# Machine-learning estimates (not simulated directly)

## KHf2GeTe2 [P63/mmc], (0001) surface
an ML model of the study of adsorption in HSE06+D4 (starting from r2SCAN's structures) results
H adsorption energy (HSE06+D4): 0.33 eV

## LaMg (111) on potassium tetrafluoroaluminate (102)
ML-r2SCAN+rVV10 with HSE06 band edges results
remark: this method failed a lab check
barrier height ΦBn: 1.59 eV